Estimates, from a fitted model

compound | ML-estimated formation enthalpy [eV/atom]
Ge3K2O7, -2.08
Cl3FeH, -1.01
C2F18Na3Pr3Te2, -3.03
AsCoLa2O7, -2.68
La4Sn3, -0.86
Co5W3, -0.03
Tl4SnO4, -1.02
MgPt, -0.80
GdCo0.9Mn0.1O2.968, -2.62
AgF4Ho, -3.27
O3RbTi, -2.76
GaP2, -0.36
Si0.3Pt0.7H1.5, -0.09
Co3Sr, 0.06
FeHf, -0.29
Cr3S0.4875N1.4625, -0.53
Al6Mo, -0.23
Se4P3, -0.14
Ag0.33As0.01V1.99O5, -2.22
W1.2Co0.8, 0.00
Yb5Sn3, -0.76
Au2F10KY, -2.34
HoSe3, -1.31
Ir0.73Mo0.27, -0.31
Eu9In3Li3P10, -1.17
YbC3Cl15, -0.81
La2Si, -0.60
P2Pd3PtS9, -0.41
Ge2K2O5, -2.06
Ce2ClN3, -1.85
SbIr, -0.33
B2MnS2, -0.61